# Properties predicted by machine learning for real and hypothetical materials (not simulated directly)

Crystal  Symmetry  Method  Fröhlich electron-phonon coupling parameter for holes
Ag2TiSO6  R3  ML-DFT-r2SCAN  4.8
ZnSiAsP  R3m  ML-DFT-r2SCAN  0.146
Cs2NaAl3F12  #166  ML-DFT-r2SCAN  29.2
Ac3O4Cl  #63  ML-DFT-r2SCAN  6.2
Cd5Se4O  #160  ML-r2SCAN+rVV10 and r2SCAN  1.20
Rb2TiF8  #12  ML-DFT-r2SCAN  19.7
Mg2SnZrAs4  #82  ML-r2SCAN+rVV10 and r2SCAN  0.39
Hf2Co2AlSb  #122  ML-DFT-r2SCAN  0.42